* Hf3RuPtCuInSnY (P3m1): ML-DFT (r2SCAN) E_f -0.7 eV atom⁻¹
* CoAl5Mo3O18 (C2/m): ML-DFT (r2SCAN) shear elastic modulus 102 GPa
* Ga2AsP(001)/Ta5Si3 interface: ML-DFT (r2SCAN) interfacial energy per unit area (γ_int) 1.3 J m-2
* Sr2GeTeO6 (C2/m): ML-hybrid DFT (HSE06) predicted band gap 2.2 eV